formula; symmetry; theory; energy separation to the next conduction band of the same spin [eV]
NdEuCuS3; Pnma; ML-r²SCAN; 0.1